Estimates, from a fitted model

Columns: ML-estimated band-gap energy [eV]; ML-estimated shear modulus [GPa]
K4SiSe4 is 2.86 7.8
CsPt0.05Na1.95As is 0.60 8.6
tetragonal ZnHg0.18Sn0.82C4Se4N4 (space group I-4, No. 82) is 2.98 7.2
Li2MgSnS4 is 3.22 16.4
triclinic Ag2H6PtC4N4O3 (space group P-1, No. 2) is 3.19 7.5
Cu1.9Li0.1SnS3 is 1.06 25.1
Mn0.98Se0.02O is 3.80 57
AgHg2Br5 is 2.53 6.7
KRb2ScBr0.06Cl5.94 is 5.22 10.2
NaGa3Ag3ClO9 is 3.00 22.2
Rb2NaTbCl6 is 6.56 10.6
Li1.05As0.1Se1.95 is 1.59 13.8
EuInO3 is 3.16 66
Li3Ta3Cu4H12O19 is 2.86 35.5
Cs2AgBiBr1.6I4.4 is 1.99 8.1
Zn0.05Hg0.95H2 is 3.32 7.8
NaGeAs is 0.89 22.9
Ho2W4O11 is 0.87 78
Ca2CuS2Cl2 is 1.68 20.6
Nd3Mo(ClO2)3 is 3.13 43.9
CeSH is 1.65 48.5
TePb1.6Zn0.4Se is 0.67 18.0
EuMnSO6 is 2.53 40.2
triclinic KBZnO3 (space group P-1, No. 2) is 3.93 22.7
Ho3MoBr3O6 is 2.80 33.8
Cs6Ir3PdAuF23 is 1.63 10.4
O9RbSbSi3 is 5.61 46.1
CdSnSb2 is 0.09 18.5
Ni0.4Zn0.6O is 3.26 72
Al3AgTe4.4O0.6 is 1.84 16.3
AgBi2AuO5 is 1.84 29.1
C2MgNa4O6 is 5.10 29.5